- Ge-Sc-W-O-N glass (cation ratio Ge:Sc:W = 63:24:13, N/(N+O) = 0.49): ML-r2SCAN with HSE06's shift (remark: a learned potential made the glass; this method failed a lab check) predicted Tauc gap energy E$_{T}$ 3.31 eV